| formula | functional | remark | Schottky barrier Φn [eV] |
|---|---|---|---|
| monolayer MoTe2 on Au(110) | ML-r2SCAN+rVV10 with HSE06 band edges | this method failed a lab check | 0.54 |